Estimated by a model fitted to DFT

## wurtzite ZnO [P63mc], cobalt atom at an interstitial site beside cadmium replacing a zinc atom
ML-estimated HSE06 results
binding energy with the Fermi level at mid-gap: 0.14 eV

## Y2O3 [Ia-3], Se migration by the interstitial mechanism, bixbyite, charge +6
estimated r2SCAN results
hopping barrier for long-range diffusion: 2.63 eV